A fitted model's guesses for possibly hypothetical materials (not simulated directly).

We ran ML-r²SCAN+rVV10 on the P6_3/mmc MoTe2(0001)/Pnma NiGe(001) interface (remark: this method failed a lab check) and found that its work of separation is 0.7 J m⁻².
We ran ML-r²SCAN+rVV10 on the Pm-3m SrMg(100)/P6_3/mmc Ru(10-10) interface, fit 4 (remark: this method failed a lab check) and found that its work of separation is 3.2 J m⁻².
When the Ia-3 Dy2O3(110)/Pnma NdGaO3(001) interface is calculated with ML-r²SCAN+rVV10 (remark: this method failed a lab check), the work of separation is 1.9 J m⁻².
We ran ML-r²SCAN+rVV10 on the Pm-3m TiRe(100)/Pm-3m AuZn(111) interface (remark: this method failed a lab check) and found that its work of separation is 4.1 J m⁻².
We ran ML-r²SCAN+rVV10 on the Fm-3m ThP(100)/Fd-3m Ca2Ta2O7(110) interface (remark: this method failed a lab check) and found that its work of separation is 0.9 J m⁻².
We ran ML-r²SCAN+rVV10 on the Im-3m Fe(110)/I-42d CuAlS2(110) interface (remark: this method failed a lab check) and found that its work of separation is 2.0 J m⁻².
We ran ML-r²SCAN+rVV10 on the I-42d AgInTe2(001)/P6_3/mmc BaNiO3(11-20) interface (remark: this method failed a lab check) and found that its work of separation is 0.7 J m⁻².
We ran ML-r²SCAN+rVV10 on P-4m2 InGaP2(112) [zincblende (110)] on Pnma Ca2GeO4(100) (remark: this method failed a lab check) and found that its work of separation is 0.6 J m⁻².